Machine-learning estimates for real and hypothetical materials (not simulated directly):

We ran ML-r2SCAN meta-GGA on Sc4Ir3Ga (P4/mmm) and found that its predicted band gap is 0.0 eV.